Surrogate-model predictions for real and hypothetical materials (not simulated directly):

ML-r²SCAN+rVV10 run on ScTeI in bilayer form (remark: this method failed a lab check) finished: work of separation = 0.22 J/m²